Estimates for ideal, clean interfaces

P63/m Ti3Se4(10-10) on Fm-3m Rb2SnCl6(110); estimated r2SCAN+rVV10 (remark: this method failed a lab check: work of separation); work of separation: 1.2 J/m²
R-3m Bi4Se3(0001) on Im-3m Cs(110); estimated r2SCAN+rVV10; work of separation: 0.79 J/m²
Pm-3n W(111) on I41md NbAs(101); estimated r2SCAN+rVV10; work of separation: 4.6 J/m²
Ni3C(10-14) (R-3c) on an Y2Ge2O7(001) (P43212) substrate; estimated r2SCAN+rVV10 (remark: this method failed a lab check: work of separation); work of separation: 1.39 J/m²
CoSi2(110) (Fm-3m) on a SrSn2As2(0001) (R-3m) substrate; estimated r2SCAN+rVV10; work of separation: 1.31 J/m²
Fm-3m LaMg3(100) on C2/m TaTe2(20-1); estimated r2SCAN+rVV10; work of separation: 1.48 J/m²
Rh(100) (Fm-3m) on a Ti5Al2C3(0001) (R-3m) substrate; estimated r2SCAN+rVV10; work of separation: 6.3 J/m²
P6/mmm LaZn5(10-10) on P4mm BaTiO3(100); estimated r2SCAN+rVV10 (remark: this method failed a lab check: work of separation); work of separation: 2.36 J/m²